- ThTaO4 [#15]: ML-r2SCAN+U ΔEf -3.6 eV per atom
- Ca2RhSi3 [#10]: ML-DFT (r2SCAN) B0 81 GPa
- Rb2TiW3O12 [#5]: ML-DFT (r2SCAN) effective mass of a hole (m*h) 4 m_e
- cubic CuI(111)A/orthorhombic PbBr2(001): ML-r2SCAN+rVV10 with HSE06 band edges valence band offset (CuI relative to PbBr2) 2.0 eV